1. Mg3Nb2Mo12Pt6Au3 (space group P3m1): ML-DFT-r2SCAN ω_p 2.9 eV